Estimated by a model fitted to DFT

When Ca on the Ti site paired with the Li interstitial (Ca_Ti–Li_i) in antiferrodistortive strontium titanium oxide is calculated with ML-estimated DFT-HSE06 (remark: shallow levels aren't counted), the transition level above valence band (+1/-1) is 0.81 eV.

When Mg on Si's site next to interstitial O in alpha-quartz SiO2 in P3221 is calculated with ML-DFT-HSE06 (remark: shallow levels aren't counted), the transition level above valence band (+1/0) is 1.37 eV.

When Ge on Zr's site next to W on Hf's site in HfZrO4 in Pc (an ordered alloy) is calculated with ML-estimated DFT-HSE06 (remark: shallow levels aren't counted), the transition level above valence band (-3/-4) is 5.19 eV.

We ran ML-estimated DFT-HSE06 on Pt on C's site next to vanadium (V, which isn't a vacancy) on C's site in C in Fd-3m (remark: shallow levels aren't counted) and found that its transition level above valence band (-1/-2) is 4.97 eV.